In place of calculations or measurements, all entries below give a machine-learned model's estimate of what the named method would yield. Some random noise has been added.

Method: surrogate HSE06; property: neutral-pair binding energy (positive when the pair is more stable than its separate neutral parts); structure: an adsorbed Mo atom immediately neighbouring a single H atom replacing Se in monolayer MoSe2; value: about 2.10 eV.
We report the surrogate HSE06 binding energy (positive if they attract) (between neutral defects) for a sulfur interstitial neighboring gallium-site indium (S(i)–In(Ga)) in wurtzite gallium mononitride (P6_3mc) as 0.63 eV.
Surrogate HSE06 binding energy (neutral pair from neutral constituents, positive if bound) for a Si vacancy defect paired with W incorporated on the Si sublattice in 4H-SiC: 1.8 eV.
The surrogate HSE06 functional places the binding energy (neutral defects, positive = bound) for the Ni-Zr pair (Ni$_{Ga}$–Zr$_{Ga}$) in wurtzite gallium(III) nitride at 0.8 eV.
